Machine-learning estimates, not calculations

{"compound": "monoclinic HfO2", "system": "complex of the Lu-on-Hf substitution and I occupying one O site at nearest-neighbour separation", "method": "estimated HSE06", "binding energy with the Fermi level at the host's own trapped hole's level [eV]": 1.38}
{"compound": "β-Ga2O3", "system": "Ta on Ga's site next to interstitial Li", "method": "surrogate HSE06", "binding energy (attraction positive) for Ta_Ga(+2) + Li_i(+1) → Ta_Ga–Li_i(+3) [eV]": -0.7}